Estimates from a network trained on simulations for materials that may not exist (not first-principles results):

tetragonal Ce2Zr5Fe10Si7Pd3 (P4mm) / ML-r2SCAN / ΔEf: -0.54 eV per atom
amorphous As0.05Te0.39Se0.56 / ML-r2SCAN+rVV10 (remark: a learned potential made the glass) / formation energy relative to the pure elements: 0.10 eV per atom
rhombohedral ErNiP4 (R-3m) / ML-r2SCAN / plasma energy ħω_p: 3.15 eV
triclinic LaIrO5 (P-1), neutral missing La atom (VLa), lanthanum-rich environment / ML-r2SCAN / E_f: 11.29 eV
amorphous Ti0.07Si0.55B0.38 / ML-r2SCAN (remark: a learned potential made the glass) / formation energy relative to the pure elements: 0.17 eV per atom
tetragonal Ba4Ga4Al (P4_2/n) / ML-r2SCAN / ΔEf: -0.43 eV per atom
Na2HgO2 (I4/mmm), F on O's site / ML-r2SCAN with HSE06 band edges (remark: further charges may be stable) / (1+/0) defect level above the top of the valence band: 1.57 eV
trigonal Al12Co4Ni5Pt6 (P-3m1) / ML-r2SCAN, quasi-harmonic to first order / mean linear thermal expansion coefficient at 300 K from r2SCAN: 10.5 10⁻⁶/K